Surrogate-model predictions for real and hypothetical materials.

Compound	Symmetry	Functional	Linear spin-splitting coefficient of the conduction band [eV Å]
Sr3BiO3Br3	Pnma	ML-r2SCAN+SOC	0.0000
Ba2LaWO6	P63mc	ML-r2SCAN+SOC	0.0699